Calculated results with some random noise added

When the nearest-neighbour configuration of substitutional Ti on the Hf site and substitutional Sn on the Hf site in monoclinic HfO2 is calculated with approximate HSE06, the binding energy (positive if they attract) (Fermi level at the host's own trapped hole's level) is -0.27 eV.
When the Ru interstitial in the +3 charge state in rutile SnO2 (unpaired electrons: 1) is calculated with approximate HSE06 (remark: r2SCAN's barrier changed by -0.32 eV from the smaller supercell to the larger, so it may not be converged in the cell's size; If the spin changes on the way, to 3 unpaired electrons, the barrier in r2SCAN could be as low as 1.95 eV; If the spin changes on the way, to 3 unpaired electrons, the barrier in HSE06 could be as low as 2.03 eV), the rate-limiting migration barrier (along [1 -1 0]) is 2.65 eV.
We ran approximate HSE06 on Ti occupying one Al site in the first coordination shell of the Si_Al substitutional defect in wurtzite AlN [P63mc] and found that its defect-pair binding energy for Si_Al(+1) + Ti_Al(0) → Si_Al–Ti_Al(+1) is -0.08 eV.
We ran approximate HSE06 on a V_B vacancy paired with a H atom at an interstitial site in cubic BAs [F-43m] and found that its pair binding energy (v_B(-1) + H_i(0) → v_B–H_i(-1)) is 2.79 eV.